* Y3LaIn4 (P4/mmm), one lanthanum and one yttrium atom with their lattice sites swapped, charge: 0: ML-DFT (r2SCAN) ΔE for site exchange of a nearby atom pair 0.02 eV
* La3Al2RhO9 (P-3m1), one aluminum and one rhodium atom with their lattice sites swapped, charge: 0: ML-DFT (r2SCAN) ΔE for site exchange of a nearby atom pair 0.21 eV
* Au4Al2O9 (P2_1/c), one aluminum and one gold atom with their lattice sites swapped, charge: 0: ML-DFT (r2SCAN) ΔE for site exchange of a nearby atom pair 1.31 eV
* NbCrP (Pnma), one chromium and one niobium atom with their lattice sites swapped, charge: 0: ML-DFT (r2SCAN) ΔE for site exchange of a nearby atom pair 1.81 eV
* YAu3S3 (Im-3), one yttrium and one gold atom with their lattice sites swapped, charge: 0: ML-DFT (r2SCAN) ΔE for site exchange of a nearby atom pair 2.18 eV
* Ti4TaAl3 (I4/mmm), one aluminum and one titanium atom with their lattice sites swapped, charge: 0: ML-DFT (r2SCAN) ΔE for site exchange of a nearby atom pair 0.50 eV
* Ca2MgSb2 (Cmc2_1), one antimony and one calcium atom with their lattice sites swapped, charge: 0: ML-r2SCAN+rVV10 ΔE for site exchange of a nearby atom pair 4.44 eV
* ordered W0.5Mo0.5Se2 (P-6m2), one molybdenum and one tungsten atom with their lattice sites swapped, charge: 0: ML-r2SCAN+rVV10 ΔE for site exchange of a nearby atom pair -0.04 eV
* Ac3Al2RhO9 (P-3m1), one aluminum and one rhodium atom with their lattice sites swapped, charge: 0: ML-DFT (r2SCAN) ΔE for site exchange of a nearby atom pair 0.28 eV
* HfCu6Ga6 (Immm), Cu and Ga on each other's sites, charge: 0: ML-DFT (r2SCAN) ΔE for site exchange of a nearby atom pair 0.41 eV
* RhZn2GaTe4 (I-42m), one rhodium and one zinc atom with their lattice sites swapped, charge: 0: ML-r2SCAN+rVV10 ΔE for site exchange of a nearby atom pair 1.27 eV
* NaTaO3 (P-1), one sodium and one tantalum atom with their lattice sites swapped, charge: 0: ML-DFT (r2SCAN) ΔE for site exchange of a nearby atom pair 2.93 eV
* NiPt3 (Pm-3m), one nickel and one platinum atom with their lattice sites swapped, charge: 0: ML-DFT (r2SCAN) ΔE for site exchange of a nearby atom pair 0.34 eV
* GdCu3O3 (P6_3/mmc), one gadolinium and one copper atom with their lattice sites swapped, charge: 0: ML-DFT (r2SCAN) ΔE for site exchange of a nearby atom pair 2.60 eV
* Ga7Ge2 (Pmma), one germanium and one gallium atom with their lattice sites swapped, charge: 0: ML-DFT (r2SCAN) ΔE for site exchange of a nearby atom pair 0.07 eV
* CaZn3O4 (P3m1), one calcium and one zinc atom with their lattice sites swapped, charge: 0: ML-DFT (r2SCAN) ΔE for site exchange of a nearby atom pair -0.33 eV